Estimated by a model fitted to DFT

[estimated r2SCAN+rVV10] I4/mcm Mo2B(001) on Fm-3m NaCl(100) (remark: this method failed a lab check: work of separation): work of separation W_sep = 0.53 J m-2